1. Fm-3m CeO2(111)/F-43m CdTe(100) interface: ML-r2SCAN+rVV10 (remark: this method failed a lab check) work of separation 0.43 J m-2
2. P4_2/mnm GeO2(100)/F-43m CdTe(110) interface: ML-r2SCAN+rVV10 (remark: this method failed a lab check) work of separation 0.34 J m-2
3. Cmc21 Mg2PN3(100) on I4/mmm Sr2TiO4(001): ML-r2SCAN+rVV10 (remark: this method failed a lab check) work of separation 1.53 J m-2
4. Pnma YCuS2(100) on P63/mmc Ti2AlC(0001): ML-r2SCAN+rVV10 (remark: this method failed a lab check) work of separation 2.68 J m-2
5. Cmc2_1 Sr2Nb2O7(010)/Pmn2_1 Ag3AsS4(110) interface: ML-r2SCAN+rVV10 (remark: this method failed a lab check) work of separation 0.42 J m-2
6. Fm-3m SrF2(110)/P-1 Ca2V2O7(001) interface: ML-r2SCAN+rVV10 (remark: this method failed a lab check) work of separation 0.76 J m-2
7. Fm-3m KBr(100)/P4/nmm AgLaOS(001) interface: ML-r2SCAN+rVV10 (remark: this method failed a lab check) work of separation 0.64 J m-2
8. I4_1/a CaWO4(001)/Fm-3m BaF2(111) interface, coincidence cell 2: ML-r2SCAN+rVV10 (remark: this method failed a lab check) work of separation 0.69 J m-2